| crystal | space group | method | gap slope with pressure [meV/GPa] |
|---|---|---|---|
| PtTa3(AsS4)6 | P2, monoclinic | ML-r²SCAN | -54 |
| Ag3AsO4 (silver(I) arsenate) | P63, hexagonal | ML-r²SCAN | -16 |
| BaZrP2O8 | C2/m, monoclinic | ML-r²SCAN | 23 |
| Sr2MgAs2 | Cmc21, orthorhombic | ML-r²SCAN+rVV10 | -24 |